- Nb(110)/SrSe(100) junction: ML-r2SCAN+rVV10 (remark: this method failed a lab check) work per unit area to separate the interface into two free surfaces 1.06 J/m2
- C2/c ZrMo2O8(20-1) on I41/a AgTcS4(001): ML-r2SCAN+rVV10 (remark: this method failed a lab check) work per unit area to separate the interface into two free surfaces 0.39 J/m2